# Neural-network predictions (not first-principles results)

compound	symmetry	functional	daylight through a 10 nm film [%]
NiCu5	P-3m1	ML-r²SCAN	28